{"compound": "a-La₀.₄₈Ta₀.₃Al₀.₂₂O₁.₈", "method": "ML-r2SCAN", "remark": "a learned potential made the glass", "energy of formation [eV per atom]": -3.38}
{"compound": "amorphous Ti50Y24As23Sc3 oxynitride with 29% N", "method": "ML-r2SCAN", "remark": "a learned potential made the glass", "energy of formation [eV per atom]": -2.37}
{"compound": "a-Si₀.₄₇Al₀.₂₉Sc₀.₁₈Y₀.₀₆O₁.₇₃", "method": "ML-r2SCAN", "remark": "a learned potential made the glass", "energy of formation [eV per atom]": -3.15}
{"compound": "a-Si₀.₈₃Ta₀.₁₇O₂.₀₈", "method": "ML-r2SCAN", "remark": "a learned potential made the glass", "energy of formation [eV per atom]": -2.93}